Surrogate-model predictions (not calculations).

We ran ML-r²SCAN+U on Sr2GaUO6 in Fm-3m and found that its volume is 13.5 Å³/atom.
We ran ML-r2SCAN on Ti2CuZn3 in P63/mmc and found that its volume is 14.3 Å³/atom.
When ThV2C in P4/nmm is calculated with ML-r2SCAN, the volume is 16.2 Å³/atom.
When KNaMg2H2F4 in Cmmm is calculated with ML-r²SCAN+rVV10, the volume is 11.7 Å³/atom.
When Ca6PtP2S3 in C2/m is calculated with ML-r²SCAN+rVV10, the volume is 23.2 Å³/atom.
We ran ML-r²SCAN+U+rVV10 on Tl2FeBr3F in Pnnm and found that its volume is 27.3 Å³/atom.
When K3Ce2ThSe6 in C2/m is calculated with ML-r²SCAN+rVV10, the volume is 30.7 Å³/atom.
When Ag2HfCl6 in R-3 is calculated with ML-HSE06+D3, the volume is 23.7 Å³/atom.
When Zr2BBi in P63/mmc is calculated with ML-r2SCAN, the volume is 19.9 Å³/atom.
When In10MgTi7O30 in P3 is calculated with ML-HSE06, the volume is 11.5 Å³/atom.
We ran ML-r2SCAN on Tb4Mg3Ru2 in P2/m and found that its volume is 24.8 Å³/atom.
We ran ML-r²SCAN+rVV10 on Ba2CuIn in Amm2 and found that its volume is 36.2 Å³/atom.
When TiTa2W3 in P4/mmm is calculated with ML-r2SCAN, the volume is 16.5 Å³/atom.
When Ra6Si15Ge5S34 in R-3m is calculated with ML-r²SCAN+U, the volume is 24.9 Å³/atom.
We ran ML-r2SCAN on Ho2Hg3Ge3 in Pmmm and found that its volume is 21.5 Å³/atom.
We ran ML-r²SCAN+rVV10 on Sr2GeH4 in Pmmn and found that its volume is 16.0 Å³/atom.
When La2MgSiO6 in P21 is calculated with ML-r²SCAN+U, the volume is 12.7 Å³/atom.
When In5BiP4 in Pna21 is calculated with ML-r²SCAN+rVV10, the volume is 27.8 Å³/atom.
We ran ML-r2SCAN on Y2Ni3ZnP4 in P-3 and found that its volume is 15.2 Å³/atom.
When MgZnTe2 in P-4m2 is calculated with ML-vdW-DF3-opt2, the volume is 30.6 Å³/atom.
When CaMg2Cd2F10 in R3m is calculated with ML-r2SCAN, the volume is 12.8 Å³/atom.
When Pt7O8(AsO4) in I41/acd is calculated with ML-r²SCAN+U, the volume is 11.6 Å³/atom.
We ran ML-r2SCAN on Yb2GaCoO6 in P3m1 and found that its volume is 11.1 Å³/atom.
When NiMg6Ir2 in P4/mmm is calculated with ML-r2SCAN, the volume is 16.7 Å³/atom.